Machine-learning estimates, not calculations

| crystal | theory | remark | work of separation [J/m²] |
|---|---|---|---|
| tetragonal K2UO4(001) on a trigonal BaMg2As2(10-11) substrate | ML-predicted r2SCAN+rVV10 | - | 0.71 |
| face-centered cubic Pd(111) on an orthorhombic Ba2ZnSb2(010) substrate | ML-predicted r2SCAN+rVV10 | this method failed a lab check: work of separation | 2.07 |